Q: What does ML-r2SCAN+rVV10 give for C5H7N3O4 (space group P-1)?
A: The hole effective mass mh* is 9.4 m₀.

Q: What does ML-HSE06 with spin-orbit coupling where it matters, averaged at 300 K, over all directions give for SrMgSbBr (space group R-3m)?
A: The average hole effective mass (HSE06) is 0.82 m₀.